{"formula": "ScNbCo2Bi2", "sg": "Pmn21", "xc": "ML-r2SCAN", "shear modulus [GPa]": 69}